Estimates, from a fitted model

We take the ML-estimated linear thermal expansion coefficient of AlSiPd<sub>2</sub> to be 8.9 10⁻⁶/K.